Machine-learning estimates, not calculations

ML-predicted r2SCAN predicts that Ta_i in the +3 charge state in monoclinic ZrO2 has an energy barrier for diffusion (excluding formation) of 2.43 eV.
ML-HSE06 gives the B_Al-W_Al complex in 2H-AlN an energy released by the reaction B_Al(0) + W_Al(+1) → B_Al–W_Al(+1) of 0.31 eV.
estimated HSE06 predicts that Sr on Sn's site next to Ta on Sn's site in rutile SnO2 (remark: shallow levels aren't counted) has a +1/0 ionization level above the VBM of 0.52 eV.
estimated HSE06 predicts that the In vacancy paired with Be on the In sublattice at nearest-neighbour distance in bixbyite In2O3 [Ia-3] has a fixed-charge binding energy for Be_In(-1) + v_In(0) → Be_In–v_In(-1) of 0.62 eV.
ML-HSE06 gives the Be_Zr substitutional defect and an interstitial Be atom on neighbouring sites in Hf0.5Zr0.5O2 in hafnia's polar orthorhombic form, with Hf and Zr in alternate (001) planes (remark: shallow levels aren't counted) an energy of the +2/0 transition above the valence band top of 0.9 eV.
surrogate HSE06 predicts that As substituting for Y next to La replacing an Y atom in bixbyite Y2O3 (remark: shallow levels aren't counted) has a CBM-referenced depth of ε(-2/-3) of 0.3 eV.
ML-HSE06 gives phosphorus at an oxygen site paired with a vacant oxygen site in monoclinic HfO2 [P21/c] a reaction energy gain for P_O(+1) + v_O(+2) → P_O–v_O(+3) of 0.88 eV.
surrogate r2SCAN predicts that Cd substituting Si and migrating via a Si vacancy, q = 0 in SiC [P63mc] (4H) has a long-range migration barrier of 5.11 eV.